formula & symmetry & theory & estimated least direct gap slope with log volume [eV] \\
\hline
BaNaGaF6 & P-31c & ML-r²SCAN & -3.97 \\
trigonal Sr$_3$Fe$_3$TaGe$_2$O$_{14}$ & No. 150 & ML-r2SCAN+U & 0.78 \\
monoclinic GeTeS & No. 14 & ML-r2SCAN+rVV10 & 2.55 \\
monoclinic MnSbBaF$_9$ & No. 14 & ML-r2SCAN+rVV10 & 2.24 \\
orthorhombic FeSn$_2$SbO$_8$ & No. 71 & ML-r2SCAN+U & -7.11 \\
monoclinic Ba$_2$TiS$_4$ & No. 7 & ML-r²SCAN & 1.15 \\
tetragonal Ra$_2$Ca$_2$As$_2$O & No. 139 & ML-r2SCAN+rVV10 & 2.43 \\
tetragonal magnesium nitride (Mg$_3$N$_2$) & No. 139 & ML-r²SCAN & -5.11 \\